None of the values below was calculated or measured; each is a machine-learned estimate of what the named method would yield. Some random noise has been added.

Applied to a single Cd atom replacing Ge as a nearest neighbour of Au at an interstitial site in SiGe, ordered as zinc blende (the real alloy is random) (remark: all defects neutral), ML-estimated HSE06 gives the pair binding energy as about 1.7 eV.
Turning to one Ru atom in an interstitial position sitting between the HfGe film and the SiGe(001) surface (remark: an idealized interface), the ML-estimated r2SCAN interfacial segregation energy amounts to -2.2 eV.
The short answer is that the ML-estimated r2SCAN film-substrate work of separation (including relaxation, with the impurity remaining on the surface where it is more stable) for TaN(001) (rock salt structure) covered first with 6.2e14 atoms/cm² of Ti and then with Ir(111) (remark: not checked against measurements) is about 2.35 J/m².
In this work, the binding energy (energy released when two neutral defects form a neutral pair) for SiGe containing the N_i defect and the Ag interstitial as nearest neighbours at the ML-estimated HSE06 level is 1.5 eV.
Estimated neutral-interstitial binding energy for the defect in Ge (Fd-3m) made by adding Nb at an interstitial site to a monovacancy with four Se substituted in its first shell (ML-estimated HSE06): about 1.5 eV.
For the Hf interstitial trapped by a vacant site bordered by three Al in substitutional positions in germanium, the ML-estimated HSE06 interstitial binding energy (relative to the existing neutral cluster and a distant neutral interstitial, positive if bound) is 1.9 eV.
Our ML-estimated r2SCAN+rVV10 estimate of the work of separation after relaxation for a film of Cr(110) on bixbyite-type Y2O3(110) with S impurities at 3.8e14 cm⁻² at the interface (remark: this method failed a lab check: a work of adhesion's change between two substrates) is about 0.9 J/m².
The ML-estimated r2SCAN+rVV10 data give the impurity-modified work of separation for tungsten carbide-type TaN(10-10) covered first with 4.7 atoms of Ti per square nanometre and then with Ru(0001) (remark: this method has passed no lab check, and failed one on pairs that react) as 3.5 J/m².
System: a substitutional Te atom at the interface between PdSn3 (relaxed from COD 1536193) and Si(001) (remark: an idealized interface); functional: ML-estimated r2SCAN; segregation energy: -2.0 eV.
In ML-estimated r2SCAN, the segregation energy (minimum dopant energy over interface sites minus its energy within the semiconductor) associated with the Al_i defect at the interface between amorphous Zr0.9Y0.1O1.95 and Si(001) (remark: an idealized interface; a learned potential made the glass) is -3.94 eV.
With ML-estimated r2SCAN, the dopant segregation energy (positive if the dopant prefers the semiconductor interior to every interface site) for interstitial Ni sitting between the BaGe film and the Si(111) surface (remark: an idealized interface) is -1.16 eV.
The ML-estimated r2SCAN+rVV10 result for the work of separation of Ir(111) deposited over N impurities at 5.8e14 cm⁻² on rhombohedral MoB2-type MoB2(01-12) (remark: this method has passed no lab check, and failed one on pairs that react) is 2.7 J/m².
Evaluating the relaxed separation work (lower of the values for leaving the impurity on the film or on the substrate) for a film of Sb(0001) on Nb-ended NbB2(0001) (aluminium diboride structure) with O at an areal density of 2.8 nm^-2 at the interface (remark: not checked against measurements) with ML-estimated r2SCAN gives 1.23 J/m².
